All results below come from a machine-learned surrogate that estimates what the named method would give; none is a calculation or measurement. Some random noise has been added.

The ML-estimated r2SCAN+rVV10 prediction for the relaxed film-substrate work of separation of an interface holding a sheet density of 1.0e15 B atoms per cm² between Rh (001) and MgGa<sub>2</sub>O<sub>4</sub> (001) (spinel type) (remark: this method failed a lab check: a work of adhesion's change between two substrates) is 1.6 J m⁻².
The entry for Au (111) on Ta-ended Ta<sub>2</sub>N (10-11) (ε-Fe2N type) with S impurities at 5.6e14 cm⁻² trapped beneath the film (remark: not checked against measurements) records the ML-estimated DFT-r2SCAN work of separation (relaxed separated slabs minus the joined interface, per unit area, with the impurity on its preferred side) as about 0.60 J m⁻².
In this work, the work of adhesion (energy per area to part the interface into relaxed surfaces, leaving the impurity where the energy is lower) for Os (0001) in contact with Nb<sub>2</sub>O<sub>5</sub> (111) (B-type pentoxide type) across an interface containing 9.9e14 Mn atoms per square centimetre (remark: this method failed a lab check: a work of adhesion's change between two substrates) at the ML-estimated r2SCAN+rVV10 level is 2.6 J m⁻².
Applied to the interface between Ta (110) and ZrO2-ended BaZrO<sub>3</sub> (001) (cubic perovskite type) containing 7.1e14 Cl atoms per square centimetre (remark: this method failed a lab check: a work of adhesion's change between two substrates), ML-estimated r2SCAN+rVV10 gives the work of separation (relaxed separated slabs minus the joined interface, per unit area, with the impurity on its preferred side) as about 0.62 J m⁻².
The predicted relaxed separation work for the Au (111)/LiNbO<sub>3</sub> (11-20) (lithium niobate type) boundary decorated with 8.6e14 atoms/cm² of O (remark: not checked against measurements), using ML-estimated DFT-r2SCAN, is about 0.8 J m⁻².
Turning to an interface holding 8.4e14 H atoms per square centimetre between W (110) and ScB<sub>2</sub> (10-11) (aluminium diboride type) (remark: not checked against measurements), the ML-estimated DFT-r2SCAN relaxed separation work amounts to 2.0 J m⁻².
The entry for RhSi (001) (FeSi type) covered first with 13.7 atoms/nm² of B and then with Au (111) (remark: this method has passed no lab check, and failed one on pairs that react) records the ML-estimated r2SCAN+rVV10 interfacial work of separation as about 1.4 J m⁻².
We report the ML-estimated DFT-r2SCAN relaxed interfacial work of separation for Mo (110)/CaO (110) (rock salt type) with a sheet density of 1.1e15 S atoms per cm² between film and substrate (remark: not checked against measurements) as 0.50 J m⁻².
[ML-estimated r2SCAN+rVV10] The relaxed work of adhesion for the Ag (001)-on-TaSi<sub>2</sub> (0001) (C40 type) interface carrying 12.2 atoms of S per square nanometre (remark: this method has passed no lab check, and failed one on pairs that react) is about 0.8 J m⁻².
ML-estimated r2SCAN+rVV10 puts the relaxed work of adhesion for Rh (111)/Si-ended La<sub>2</sub>SiO<sub>5</sub> (010) (X1 oxyorthosilicate type) with Mn impurities at 8.1e14 cm⁻² between film and substrate (remark: this method failed a lab check: a work of adhesion's change between two substrates) at 1.5 J m⁻².
